# Neural-network predictions for real and hypothetical materials (not first-principles results)

1. Pnma SrV2O6(001) on Fm-3m BaO(100): ML-r²SCAN+rVV10 with HSE06 band edges conduction offset (film less substrate) -1.01 eV
2. Cu2HgSiSe4(010) (Pmn2_1)/Bi4O7(010) (P-1) interface: ML-r²SCAN+rVV10 with HSE06 band edges conduction offset (film less substrate) -0.52 eV
3. R-3m Bi2Te3(0001) on Fd-3m Ge(110), fit 2: ML-r²SCAN+rVV10 with HSE06 band edges conduction offset (film less substrate) -1.16 eV
4. SnSe2(0001) (P-3m1)/C(110) (Fd-3m) interface: ML-r²SCAN+rVV10 with HSE06 band edges conduction offset (film less substrate) -3.21 eV
5. CdCN2(01-12) (R-3m)/CdSnAs2(100) (I-42d) interface, lattice match 3: ML-r²SCAN+rVV10 with HSE06 band edges conduction offset (film less substrate) 2.34 eV
6. ZnO(0001)B (P6_3mc)/CuGaS2(110) (I-42d) interface: ML-r²SCAN+rVV10 with HSE06 band edges conduction offset (film less substrate) -1.07 eV
7. GeTe(111) (Fm-3m)/AlAs(111)A (F-43m) interface, lattice match 4: ML-r²SCAN+rVV10 with HSE06 band edges conduction offset (film less substrate) -0.73 eV
8. CuScS2(11-20) (P3m1)/ScAlN2(100) (Pmc2_1) [wurtzite (11-20)] interface: ML-r²SCAN+rVV10 with HSE06 band edges conduction offset (film less substrate) -1.19 eV
9. P4/nmm LaOF(101) on P42/nmc HfO2(100): ML-r²SCAN+rVV10 with HSE06 band edges conduction offset (film less substrate) 0.16 eV
10. Mg3NF3(100) (Pm-3m)/SrGd2O4(001) (Pnma) interface: ML-r²SCAN+rVV10 with HSE06 band edges (remark: 4f levels left out) conduction offset (film less substrate) 0.78 eV
11. P6322 BaAl2O4(0001) on P4/nmm LaOCl(001): ML-r²SCAN+rVV10 with HSE06 band edges conduction offset (film less substrate) 0.95 eV
12. P21/c Ba2Bi2O5(10-1) on R-3m RbLaSe2(0001): ML-r²SCAN+rVV10 with HSE06 band edges conduction offset (film less substrate) -0.70 eV
13. BaS(100) (Fm-3m)/Sm2O2S(0001) (P-3m1) interface: ML-r²SCAN+rVV10 with HSE06 band edges (remark: 4f levels left out) conduction offset (film less substrate) -0.58 eV
14. RuIn3(001) (P4_2/mnm)/AlSb(111)B (F-43m) interface: ML-r²SCAN+rVV10 with HSE06 band edges conduction offset (film less substrate) -0.72 eV
15. PbSe(100) (Fm-3m)/GeTe(110) (Fm-3m) interface: ML-r²SCAN+rVV10 with HSE06 band edges conduction offset (film less substrate) -0.36 eV
16. CdSe(110) (F-43m)/ZnO(10-10) (P6_3mc) interface: ML-r²SCAN+rVV10 with HSE06 band edges conduction offset (film less substrate) -0.16 eV
17. Ta2O5(100) (C2/c)/CaZnF4(110) (Cmc2_1) interface: ML-r²SCAN+rVV10 with HSE06 band edges conduction offset (film less substrate) -1.55 eV
18. CsAu(100) (Pm-3m)/InGaP2(001) (P-4m2) [zincblende (100)] interface: ML-r²SCAN+rVV10 with HSE06 band edges conduction offset (film less substrate) -1.02 eV
19. Th3Sb4(110) (I-43d)/AlP(111)A (F-43m) interface, lattice match 2: ML-r²SCAN+rVV10 with HSE06 band edges conduction offset (film less substrate) -0.83 eV
20. LaAlO3(01-12) (R-3c)/AlInP2(100) (P-4m2) [zincblende (110)] interface: ML-r²SCAN+rVV10 with HSE06 band edges conduction offset (film less substrate) 0.76 eV
21. Bi2GeTe4(0001) (R-3m)/Si(110) (Fd-3m) interface: ML-r²SCAN+rVV10 with HSE06 band edges conduction offset (film less substrate) -0.70 eV
22. RuP2(101) (Pnnm)/SeO2(100) (P4_2/mbc) interface: ML-r²SCAN+rVV10 with HSE06 band edges conduction offset (film less substrate) -1.22 eV
23. SrN2O6(111) (Pa-3)/SrMg2As2(0001) (P-3m1) interface, lattice match 2: ML-r²SCAN+rVV10 with HSE06 band edges conduction offset (film less substrate) -1.13 eV
24. TiS2(0001) (P-3m1)/WSe2(0001) (P6_3/mmc) interface: ML-r²SCAN+rVV10 with HSE06 band edges conduction offset (film less substrate) -1.13 eV
25. CeO2(110) (Fm-3m)/TiS3(001) (P2_1/m) interface: ML-r²SCAN+rVV10 with HSE06 band edges conduction offset (film less substrate) 2.03 eV
26. WS2(0001) (P6_3/mmc)/Te4O9(0001) (R-3) interface: ML-r²SCAN+rVV10 with HSE06 band edges conduction offset (film less substrate) -0.07 eV
27. Ga2O3(10-11) (R-3c)/SnO2(100) (P4_2/mnm) interface: ML-r²SCAN+rVV10 with HSE06 band edges conduction offset (film less substrate) 1.71 eV
28. ZnAl2O4(100) (Fd-3m)/CuGaSe2(101) (I-42d) interface, lattice match 2: ML-r²SCAN+rVV10 with HSE06 band edges conduction offset (film less substrate) 1.56 eV
29. HfS3(001) (P2_1/m)/BaSnF6(01-12) (R-3) interface: ML-r²SCAN+rVV10 with HSE06 band edges conduction offset (film less substrate) -1.29 eV
30. RbNdS2(10-14) (R-3m)/HgCdO2(100) (C2/m) interface: ML-r²SCAN+rVV10 with HSE06 band edges (remark: 4f levels left out) conduction offset (film less substrate) 1.97 eV
31. AlF3(10-14) (R-3c)/Bi2MgO6(110) (P4_2/mnm) interface, lattice match 2: ML-r²SCAN+rVV10 with HSE06 band edges conduction offset (film less substrate) 5.98 eV
32. MgPSe3(0001) (R-3)/SnO(001) (P4/nmm) interface: ML-r²SCAN+rVV10 with HSE06 band edges conduction offset (film less substrate) 0.55 eV